- cubic ZnGa<sub>2</sub>O<sub>4</sub>(100)/hexagonal WS<sub>2</sub>(0001) junction: ML-r2SCAN+rVV10 with HSE06 band edges valence band offset of the film with respect to the substrate -3.2 eV
- CaGeIrB<sub>2</sub> (space group I-4m2): ML-r²SCAN ħω_p 4.4 eV
- Ca3MoO6 (space group P21/c), Ca and Mo on each other's sites, charge: 0: ML-r²SCAN site-exchange energy for two neighboring atoms 3.8 eV
- a-SiO<sub>2</sub>/a-HfO<sub>2</sub> interface with Ce–Th oxide interlayer (cation ratio 50:50): ML-r²SCAN (remark: a learned potential made the glass; this method failed a lab check; the HfO2 is largely crystalline) threshold-voltage change (ΔV<sub>TH</sub>) -0.46 V
- TiRhCuIn intermetallic (space group F-43m), (210) facet: ML-r²SCAN surface energy σ 1.7 J m⁻²
- I41/amd CaCrO4(100) on Fm-3m HfO2(111): ML-r2SCAN+rVV10 (remark: this method failed a lab check) work of separation 0.9 J m⁻²
- Sn<sub>5</sub>SeS<sub>4</sub> (space group C2/m): ML-r2SCAN+rVV10 ħω_p 1.0 eV
- B<sub>2</sub>Ti<sub>3</sub>O<sub>9</sub> (space group I23), (111) facet: ML-r²SCAN surface energy σ 0.7 J m⁻²
- orthorhombic BaBr<sub>2</sub>(001) grown on rhombohedral YOF(0001): ML-r2SCAN+rVV10 (remark: this method failed a lab check) work of separation 0.3 J m⁻²
- Ta<sub>3</sub>V<sub>3</sub>Cd<sub>3</sub>Rh<sub>4</sub>O<sub>24</sub> (space group C2/c), (100) facet, from the bulk band edges: ML-HSE06 ionization energy 6.5 eV
- C<sub>10</sub>H<sub>24</sub>GaN<sub>3</sub> (space group P-1): ML-HSE06 predicted bandgap energy 5.5 eV
- P21/c LaTaO4(001) on I4122 CdAs2(110): ML-r2SCAN+rVV10 with HSE06 band edges valence band offset of the film with respect to the substrate -3.1 eV
- TiAuIn intermetallic (space group F-43m): ML-r2SCAN and r2SCAN+rVV10 electronic part of the relative permittivity (ε<sub>el</sub>) 24
- La<sub>2</sub>OSe<sub>2</sub> (space group P4/nmm): ML-r²SCAN K<sub>0</sub> 68 GPa
- sodium silver arsenide (NaAgAs<sub>2</sub>) (space group Pna2<sub>1</sub>), carbon substitutional on arsenic (C<sub>As</sub>): ML-HSE06 (remark: further charges may be stable) ε(-/0) − E<sub>v</sub> 0.3 eV
- neodymium aluminum sulfide (NdAlS<sub>2</sub>) (space group P2<sub>1</sub>/c), neutral vacancy on the aluminum sublattice (V<sub>Al</sub>), Al-rich: ML-r²SCAN ΔE<sub>f</sub> 0.7 eV